All results below come from a machine-learned surrogate that estimates what the named method would give; none is a calculation or measurement. Some random noise has been added.

Evaluating the relaxed adhesion energy (work per area to split the interface, minimized over which surface keeps the impurity) for indium(101) on titanium monosilicide (001) with fluorine at 0.92 monolayer coverage trapped beneath the film (remark: not checked against measurements) with ML-predicted r2SCAN gives about 0.5 J m-2.
If ML-predicted r2SCAN is used for the ruthenium aluminide (110)-on-yttrium diboride (10$\bar{1}$1) interface carrying oxygen impurities at 4.2e14 cm⁻² (remark: not checked against measurements), the resulting relaxed interfacial work of separation is about 1.7 J m-2.
Turning to molybdenum monocarbide (10$\bar{1}$1) covered first with phosphorus at a coverage of 1 ML and then with indium(101) (remark: this method has passed no lab check, and failed one on pairs that react), the ML-predicted r2SCAN+rVV10 relaxed film-substrate work of separation amounts to about 0.6 J m-2.
ML-predicted r2SCAN+rVV10 predicts the film-substrate work of separation (including relaxation, with the impurity remaining on the surface where it is more stable) for CuAu(101) on Si-terminated lanthanum oxyorthosilicate (010) with 6.5 carbon atoms per square nanometre where the two meet (remark: this method failed a lab check: a work of adhesion's change between two substrates) to be about 0.3 J m-2.
Density functional theory with ML-predicted r2SCAN puts the work of adhesion (energy per area to part the interface into relaxed surfaces, leaving the impurity where the energy is lower) for the tin(100)/lithium phosphate (110) junction incorporating 0.83 ML of magnesium (remark: not checked against measurements) at about 0.65 J m-2.
The work of adhesion (energy per area to part the interface into relaxed surfaces, leaving the impurity where the energy is lower) obtained with ML-predicted r2SCAN+rVV10 for the chromium(110)/vanadium nitride (110) interface after the addition of 11.3 atoms/nm² of manganese (remark: this method has passed no lab check, and failed one on pairs that react) is 4.4 J m-2.
Using ML-predicted r2SCAN, we find that the work of separation (relaxed separated slabs minus the joined interface, per unit area, with the impurity on its preferred side) for cobalt(0001) on Al-terminated vanadium aluminum carbide (0001) with 6.0 atoms/nm² of titanium trapped beneath the film (remark: not checked against measurements) is 2.4 J m-2.
If ML-predicted r2SCAN is used for the molybdenum(110)/niobium monoboride (111) boundary decorated with silicon at a coverage of 3/4 ML (remark: not checked against measurements), the resulting interfacial work of separation is 3.39 J m-2.
The ML-predicted r2SCAN relaxed film-substrate work of separation for the gold(001)/vanadium nitride (110) interface with 5.6e14 atoms/cm² of carbon (remark: not checked against measurements) is 1.3 J m-2.
Estimated relaxed work of separation for iridium(111) on ruthenium dioxide (101) with chlorine at a coverage of 1/2 ML trapped beneath the film (remark: not checked against measurements) (ML-predicted r2SCAN): 0.2 J m-2.
The ML-predicted r2SCAN value of the relaxed work of separation for the titanium nitride (001)-on-titanium monoboride (210) interface carrying 8.9e14 atoms/cm² of sulfur (remark: not checked against measurements) is 0.5 J m-2.
For the relaxed interfacial work of separation for tungsten(110) deposited over silicon at 7.2 atoms per nm² on sodium fluoride (001) (remark: this method failed a lab check: a work of adhesion's change between two substrates), the ML-predicted r2SCAN+rVV10 value is 0.2 J m-2.
At the ML-predicted r2SCAN+rVV10 level, the work of separation after relaxation for the tantalum(110)/zirconium nitride (001) boundary decorated with 3/4 ML of nitrogen (remark: this method has passed no lab check, and failed one on pairs that react) is 2.68 J m-2.
The relaxed work of separation (cost per unit area of detaching the film, with the impurity on the more favourable face) for Sr-terminated strontium hafnate (101) coated with platinum(001), with titanium impurities at 1.2e15 cm⁻² at the boundary (remark: this method failed a lab check: a work of adhesion's change between two substrates), according to ML-predicted r2SCAN+rVV10, is 1.8 J m-2.
